Machine-learning estimates, not calculations

Formula, Symmetry, System, Method, Remark, Transition level above valence band (+2/+1) [eV]
monoclinic HfO2, P21/c, Sr on Hf's site next to interstitial Mn, ML-HSE06 hybrid DFT, shallow levels aren't counted, 1.98